Estimates, from a fitted model

# ML-estimated compression modulus [GPa]; ML-estimated Young's modulus [GPa]; ML-estimated linear thermal expansion coefficient [ppm/K]
Co₂.₂₃₅₅Mg₀.₃₉₄₅Al₀.₁₈O₄ | 211 199 8.4
Ga2NdNiYb2 | 60 72 15.3
NbO₅V | 80 115 4.0
Cd₁₃S₄Te₉ | 47.9 42.0 5.1
V4Nb | 172 106 8.0
AlCr₄LiSe₈ | 68 75 10.3
Cd₂Ga₂SSe₄ | 42.9 51 8.2
CrO₆Te | 34.0 64 14.6